Machine-learning estimates, not calculations

Within estimated r2SCAN+rVV10, rhombohedral Ti$_8$C$_5$(01-12)/cubic Ir$_3$Ge$_7$(100) is found to have an ideal work of separation (W$_{sep}$) of 2.91 J m⁻².